Estimated by a model fitted to DFT

## Ag(001)/spinel-structured ZnAl2O4(001) interface
estimated r2SCAN+rVV10 results
remark: this method failed a lab check: a work of adhesion's change between two substrates
W_sep: 0.8 J/m2

## rhombohedral Ni3Se2(11-20)/WC-type ZrTe(10-11) interface
estimated r2SCAN+rVV10 results
W_sep: 3 J/m2

## tetragonal YSi2(101)/trigonal La2O2S(01-11) interface
estimated r2SCAN+rVV10 results
remark: this method failed a lab check: work of separation
W_sep: 1.3 J/m2

## tetragonal MnIr(110)/monoclinic ZnSiO3(110) interface
estimated r2SCAN+rVV10 results
remark: this method failed a lab check: work of separation
W_sep: 1.7 J/m2

## C15 MgCu2(110)/pyrite-type PdAs2(110) interface
estimated r2SCAN+rVV10 results
W_sep: 2.3 J/m2

## tetragonal Pd4Se(100)/cubic CoGa(110) interface
estimated r2SCAN+rVV10 results
W_sep: 3.4 J/m2

## hexagonal Ti2GaC(0001)/cubic InP(111)B interface
estimated r2SCAN+rVV10 results
remark: this method failed a lab check: work of separation
W_sep: 3.8 J/m2

## Pnma PdSi(101) on I-42d AgGaSe2(101)
estimated r2SCAN+rVV10 results
remark: this method failed a lab check: work of separation
W_sep: 1.1 J/m2

## cubic CoSi2(111)/tetragonal TiAl3(101) interface
estimated r2SCAN+rVV10 results
W_sep: 3.4 J/m2

## cubic LaRh2(111)/cubic MgAu(111) interface
estimated r2SCAN+rVV10 results
W_sep: 2.2 J/m2

## anti-ThCr2Si2-type Gd2BiO2(101)/β-PbF2(111) interface
estimated r2SCAN+rVV10 results
remark: this method failed a lab check: work of separation
W_sep: 1.3 J/m2

## monoclinic Nb6C5(110)/cubic CoGa(111) interface
estimated r2SCAN+rVV10 results
W_sep: 4.9 J/m2